Surrogate-model predictions

[ML-predicted r2SCAN+rVV10] V(100) [Im-3m] deposited on ScSe(100) [Fm-3m]: work of separation = 1.87 J/m²